Crystal	Space group	Method	Remark	Result
CCaGe2K2O8	P6_322	ML-DFT-r2SCAN	without LO-TO splitting	highest zone-center phonon 1434 cm⁻¹
SrIrPdAl2	P4/nmm	ML-DFT-r2SCAN	-	plasma frequency 4.3 eV